# Learned estimates of DFT results for real and hypothetical materials

Task: estimate the ML-r2SCAN+rVV10 result for the Pt(100)/PdSe$_2$ monolayer contact.
Answer: unrelaxed work of separation 2.27 J/m²

Task: estimate the ML-r2SCAN+rVV10 result for the RuO$_2$(110)/MoSe$_2$ monolayer contact.
Answer: unrelaxed work of separation 0.42 J/m²

Task: estimate the ML-r2SCAN+rVV10 result for the Ca$_2$N/WSSe monolayer (S side down) contact.
Answer: unrelaxed work of separation 1.66 J/m²

Task: estimate the ML-r2SCAN+rVV10 result for the TaN(110)/Sb$_2$Te$_3$ monolayer contact.
Answer: unrelaxed work of separation 2.97 J/m²

Q: What does ML-r2SCAN+rVV10 give for the AuAl$_2$(111)/WSe$_2$ monolayer contact?
A: The unrelaxed work of separation is 0.49 J/m².

Q: What does ML-r2SCAN+rVV10 give for the Zr(10-10)/MoTe$_2$ monolayer contact?
A: The unrelaxed work of separation is 1.80 J/m².

Q: What does ML-r2SCAN+rVV10 give for the Rh(110)/BiOCl monolayer contact?
A: The unrelaxed work of separation is 0.87 J/m².

Task: estimate the ML-r2SCAN+rVV10 result for the RuAl(110)/HfSe$_2$ monolayer contact.
Answer: unrelaxed work of separation 1.21 J/m²